Machine-learning estimates, not calculations

## monoclinic HfO2 in P21/c, Na_Hf-N_O complex
ML-HSE06 results
binding energy of the complex (N_O^{•} + Na_Hf′′′ → (N_O–Na_Hf)′′, > 0 is attractive): 1.41 eV